Neural-network predictions for real and hypothetical materials:

crystal, space group, functional, hydrostatic bulk modulus [GPa]
ordered Mg₀.₅Cd₀.₅Te, #91, ML-r2SCAN+rVV10, 37